Every entry in this file is a machine-learned estimate of what the listed functional would return, not a calculated or measured result. Some random noise has been added.

Property: work of separation; system: TiAl(101) deposited over O at an areal density of 5.4 nm^-2 on orthorhombic perovskite-type CaZrO3(001) (remark: not checked against measurements); surrogate r2SCAN value: about 1.21 J/m2.
The predicted relaxed work of separation for Ir(001)/IrO2(110) (rutile structure) with 3.8 S atoms per square nanometre between film and substrate (remark: not checked against measurements), using surrogate r2SCAN, is 0.8 J/m².
The table lists the surrogate r2SCAN relaxed film-substrate work of separation for Ru(0001) bonded to BaO-ended BaSnO3(001) (cubic perovskite structure) with 1/2 ML of B in between (remark: not checked against measurements) as about 2.62 J/m².
For Ir(001) on Bi2O3(010) (bismite structure) with 7.5 atoms/nm² of C where the two meet (remark: this method failed a lab check: a work of adhesion's change between two substrates), the surrogate r2SCAN+rVV10 relaxed separation energy per unit area is 1.0 J/m².
When ζ-Fe2N-type Mo2C(111) covered first with 1.2e15 atoms/cm² of O and then with RuAl(110) (remark: this method has passed no lab check, and failed one on pairs that react) is treated with surrogate r2SCAN+rVV10, the relaxed work of separation is 1.9 J/m2.
For the CuPd(110)/delafossite-type PtCoO2(11-20) interface after the addition of O at 0.20 monolayer coverage (remark: this method has passed no lab check, and failed one on pairs that react), surrogate r2SCAN+rVV10 gives the relaxed separation work as 2.6 J/m².
The surrogate r2SCAN data give the relaxed interfacial work of separation for Ru(0001) deposited over 1.3e15 C atoms per square centimetre on BaO-ended BaSnO3(001) (cubic perovskite structure) (remark: not checked against measurements) as 1.0 J/m2.
Turning to the Mo(110)/Hf-ended SrHfO3(101) (orthorhombic perovskite structure) junction incorporating 13.6 atoms/nm² of B (remark: this method failed a lab check: a work of adhesion's change between two substrates), the surrogate r2SCAN+rVV10 work of adhesion (energy per area to part the interface into relaxed surfaces, leaving the impurity where the energy is lower) amounts to about 2.2 J/m².
The surrogate r2SCAN+rVV10 prediction for the relaxed film-substrate work of separation of the interface between Y(0001) and Ta-ended CuAl2-type Ta2B(001) containing 1.42 ML of H (remark: this method has passed no lab check, and failed one on pairs that react) is 2.4 J/m².
Surrogate r2SCAN | Co(0001)/CrB-type VB(111) with 4.3 atoms/nm² of H between film and substrate (remark: not checked against measurements) | relaxed work of adhesion | 4.58 J/m²
Result for an interface holding O at 0.60 monolayer coverage between Fe(110) and TiN(001) (rock salt structure) (remark: this method has passed no lab check, and failed one on pairs that react), surrogate r2SCAN+rVV10 level, work of adhesion (energy per area to part the interface into relaxed surfaces, leaving the impurity where the energy is lower): 2.0 J/m2.
Surrogate r2SCAN work of adhesion (energy per area to part the interface into relaxed surfaces, leaving the impurity where the energy is lower) for the Ga(010)/NiSi2(110) (fluorite structure) interface with 7.8 atoms of B per square nanometre (remark: not checked against measurements): 1.3 J/m².
Within the surrogate r2SCAN+rVV10 approximation, the relaxed separation work for a layer of RuAl(110) on a substrate of Sr-ended SrHfO3(101) (orthorhombic perovskite structure) with B at 1/3 monolayer coverage sandwiched between them (remark: this method failed a lab check: a work of adhesion's change between two substrates) takes the value 2.2 J/m2.
Modelling Sn(100) on rock salt-type KCl(001) with 1.2e15 Cr atoms per square centimetre between them (remark: this method failed a lab check: a work of adhesion's change between two substrates) with surrogate r2SCAN+rVV10, one finds that the relaxed separation work (lower of the values for leaving the impurity on the film or on the substrate) is 0.43 J/m².
Surrogate r2SCAN+rVV10 predicts the separation energy per unit area (after relaxation, impurity kept on the side that minimizes the energy) for Cu(111) in contact with NaTaO3(010) (orthorhombic perovskite structure) across an interface containing a sheet density of 7.8e14 F atoms per cm² (remark: this method failed a lab check: a work of adhesion's change between two substrates) to be about 0.9 J/m2.
